Machine-learning estimates, not calculations

α-Al2O3, nearest-neighbour pair of Sn occupying one Al site and substitutional C on the O site
functional: ML-estimated HSE06
binding energy (positive if they attract) (C_O(-2) + Sn_Al(-1) → C_O–Sn_Al(-3)): 0.07 eV